Rough figures, taken from calculations and perturbed at random

## diamond (C), Va_C–H_i
approximate DFT-HSE06 results
pairing energy for Va_C× + H_i× -> (Va_C–H_i)× (positive means attraction): 6.54 eV

## wurtzite GaN in P63mc, Si_Ga–N_i
approximate DFT-HSE06 results
pairing energy for Si_Ga• + N_i• -> (Si_Ga–N_i)•• (positive means attraction): -0.37 eV

## monoclinic HfO2 in P21/c, W_Hf–Va_Hf
approximate DFT-HSE06 results
remark: W_Hf–v_Hf(+2) can rearrange into a lower defect; the host may rearrange around W_Hf–v_Hf(+2); a lower state of W_Hf–v_Hf(+2) may be missing; W_Hf–v_Hf can rearrange into a lower defect; v_Hf(+1) can rearrange into a lower defect; the host may rearrange around v_Hf(+1); a lower state of v_Hf(+1) may be missing
pairing energy for Fermi level at the host's own trapped hole's level (positive means attraction): -0.91 eV

## zinc-blende GaAs in F-43m, Be on Ga's site next to interstitial H
approximate DFT-HSE06 results
pairing energy for Be_Ga′ + H_i• -> (Be_Ga–H_i)× (positive means attraction): 0.59 eV

## quartz (SiO2) in P3221, C_O–Cu_i
approximate DFT-HSE06 results
remark: the host may rearrange around C_O–Cu_i(-3); C_O–Cu_i(-3) may not be converged; the host may rearrange around Cu_i(-1)
pairing energy for Fermi level at the conduction band minimum (positive means attraction): 0.15 eV

## B4 ZnO, Ag_Zn–Li_i
approximate DFT-HSE06 results
pairing energy for Fermi level at the valence band maximum (positive means attraction): 0.02 eV

## monoclinic ZrO2 in P21/c, Cl_O–Sc_Zr
approximate DFT-HSE06 results
pairing energy for Cl_O× + Sc_Zr′ -> (Cl_O–Sc_Zr)′ (positive means attraction): 1.01 eV

## cubic In2O3, Zn_In–H_i
approximate DFT-HSE06 results
pairing energy for Fermi level in the middle of the gap (positive means attraction): 0.9 eV

## α-Al2O3 in R-3c, Cl on O's site next to interstitial O
approximate DFT-HSE06 results
remark: the host may rearrange around Cl_O(-1)
pairing energy for Fermi level at the conduction band minimum (positive means attraction): 0.45 eV

## ordered Hf0.5Zr0.5O2 in Pc, Ga_Hf–La_Hf, an ordered alloy
approximate DFT-HSE06 results
remark: the host may rearrange around Ga_Hf–La_Hf(0)
pairing energy for Ga_Hf× + La_Hf× -> (Ga_Hf–La_Hf)× (positive means attraction): 1.49 eV